Machine-learning estimates, not calculations

ML-predicted r2SCAN predicts that diffusing Sn interstitials, q = 0 in LiTaO3 (rhombohedral) has a migration enthalpy of 1.01 eV. estimated r2SCAN predicts that migration of interstitial Mn in TiO2 (space group I41/amd) (anatase, charge +2) has a migration energy of 0.77 eV. estimated r2SCAN predicts that N migration by the vacancy mechanism in ZnS (space group F-43m) (zinc-blende, on S's site, paired with a vacancy of S, charge +3) has a hopping barrier for long-range diffusion of 1.74 eV. surrogate r2SCAN gives Cd_Si–V_Si pair in the -3 charge state in 4H-SiC a migration enthalpy of 3.23 eV.